According to an ML model of the study of adsorption in HSE06 (starting from r2SCAN's structures), the (11-20) rhombohedral Sb<sub>10</sub>Te<sub>6</sub>Se<sub>9</sub> surface (space group #166) has a H adsorption energy (HSE06) of 0.54 eV.

According to ML-HSE06, TmPaC2 (space group R-3m) has an E<sub>f</sub> of -0.54 eV/atom.

At the ML-HSE06 + SOC level, the AlAs/InGaAs (In content 50%) heterojunction, coherently strained to (001)-oriented InP (remark: this method failed a lab check) shows an electron barrier from the first layer into the second layer of -0.59 eV.

At the ML-r²SCAN level, trigonal In<sub>2</sub>Ti<sub>5</sub>N<sub>4</sub> (space group #164) shows an E<sub>f</sub> of -1.48 eV/atom.

According to ML-r²SCAN, Hf2ON2 (space group C2/m) has a modulus of rigidity (G) of 101 GPa.

According to ML-r²SCAN, tetragonal Cr<sub>3</sub>Rh (space group #127) has a predicted E<sub>gap</sub> of 0.00 eV.

According to ML-r2SCAN+rVV10, a TiC(100) contact to ML PtSe<sub>2</sub> has an unrelaxed work of adhesion of 0.65 J m-2.

At the ML-r²SCAN level, the (010) orthorhombic YCuS<sub>2</sub> surface (space group #19) (from the bulk band edges) shows an E<sub>vac</sub> − E<sub>VBM</sub> of 5.76 eV.

At the ML-HSE06 level, amorphous As78Al14Mg8 oxynitride with 14% N (remark: a learned potential made the glass) shows a predicted E<sub>g</sub> (with band tails) of 3.79 eV.

According to ML-r2SCAN with HSE06 band edges, S vacancy in Y2MgS4 (space group Pnma) (in the growth that favours it most) (remark: further charges may be stable) has an E<sub>form</sub> (E<sub>F</sub> at midgap) of 0.82 eV.

At the ML-r2SCAN+rVV10 level, orthorhombic CuTiN<sub>2</sub> (space group #63) (remark: without LO-TO splitting) shows a highest-frequency Γ mode without LO–TO splitting of 746 cm-1.

According to ML-r2SCAN+rVV10 with HSE06 band edges, a H interstitial (H<sub>i</sub>) in monoclinic Ag<sub>2</sub>CdSiSe<sub>3</sub>S (space group #8) (at the defect's most favorable μ limit) (remark: further charges may be stable) has an E<sub>form</sub> (E<sub>F</sub> at midgap) of 1.47 eV.

At the ML-r²SCAN level, Co<sub>68</sub>Sc<sub>32</sub> glass (remark: a learned potential made the glass) shows an E<sub>form</sub> of -0.09 eV/atom.

At the ML-r²SCAN level, HfSiO<sub>4</sub> covered by crystalline W<sub>3</sub>Al (remark: a learned potential made the glass; this method failed a lab check) shows an effective metal work function of 4.27 eV.

At the ML-DD-RSH-CAM level, an Al-on-Be substitution (Al<sub>Be</sub>) in tetragonal Ag<sub>2</sub>BeSnSe<sub>4</sub> (space group #82) (remark: further charges may be stable) shows a trap level E<sub>t</sub> − E<sub>v</sub> (0/+) of 1.81 eV.

At the ML-r²SCAN level, Ir2Pd2Mo3 (space group C2/m) shows a bulk modulus B<sub>0</sub> of 276 GPa.

At the ML-r2SCAN+rVV10 level, PbAc4Se3 (space group I4/mmm) shows a bulk modulus B<sub>0</sub> of 61 GPa.

At the ML-r2SCAN+rVV10 level, SnO<sub>2</sub>-WO<sub>3</sub>-GeO<sub>2</sub> glass (35 mol% WO<sub>3</sub> and 24 mol% GeO<sub>2</sub>, balance SnO<sub>2</sub>) (remark: a learned potential made the glass) shows an E of 62 GPa.

At the ML-r2SCAN+rVV10 level, Ti<sub>38</sub>Sb<sub>26</sub>Te<sub>21</sub>Se<sub>15</sub> glass (remark: a learned potential made the glass) shows an E<sub>form</sub> of -0.43 eV/atom.

At the ML-r2SCAN+rVV10 with HSE06 band edges level, LaCuOSe(100) deposited on SnF<sub>4</sub>(001) shows a hole barrier from the film into the substrate of 5.20 eV.

At the ML-r2SCAN+U level, orthorhombic CrSbO<sub>3</sub> (space group #62) shows a bulk modulus B<sub>0</sub> of 165 GPa.

According to ML-r²SCAN, a neutral vacant Eu site (Va<sub>Eu</sub>) in trigonal Eu<sub>2</sub>O<sub>2</sub>S (space group #164) (Eu-rich regime) has an E<sub>f</sub> of 8.65 eV.

According to ML-HSE06, trigonal Ca<sub>3</sub>GeF<sub>2</sub> (space group #157) has an electronic contribution to the dielectric constant of 7.64.

According to ML-r2SCAN+rVV10 with HSE06 band edges, a Ga(010) contact to ML Bi<sub>2</sub>Te<sub>3</sub> (remark: this method failed a lab check) has a φ<sub>Bn</sub> of -0.73 eV.

According to ML-HSE06, Zn6SiCl16 (space group I-43m) has an electronic contribution to the dielectric constant of 2.70.

According to ML-r²SCAN, a Hf<sub>2</sub>Ga/ZnO(0001) Schottky contact has an interfacial energy of -5.48 J m-2.

At the ML-r2SCAN with HSE06's shift level, SiO<sub>2</sub>-B<sub>2</sub>O<sub>3</sub>-Al<sub>2</sub>O<sub>3</sub> glass (25.9 mol% B<sub>2</sub>O<sub>3</sub> and 18 mol% Al<sub>2</sub>O<sub>3</sub>, balance SiO<sub>2</sub>) (remark: a learned potential made the glass; this method failed a lab check) shows a predicted Tauc band gap of 7.16 eV.

According to ML-r²SCAN, tetragonal TcFe<sub>2</sub> (space group #139) has a modulus of rigidity (G) of 101 GPa.

At the ML-r2SCAN+D4 level, trigonal Hg<sub>2</sub>Se (space group #152) shows a predicted E<sub>gap</sub> of 0.76 eV.

At the ML-r²SCAN level, the (013) monoclinic Ca<sub>16</sub>La<sub>7</sub>Sn<sub>2</sub>Pd<sub>12</sub> surface (space group #10) shows an E<sub>surf</sub> of 0.71 J m-2.

At the ML-r²SCAN level, tetragonal ScCo<sub>5</sub>Bi<sub>2</sub>IrPd (space group #123) shows an E<sub>f</sub> of 0.01 eV/atom.

At the ML-r²SCAN level, Si<sub>58</sub>Hf<sub>42</sub> glass (remark: a learned potential made the glass) shows an E<sub>form</sub> of -0.48 eV/atom.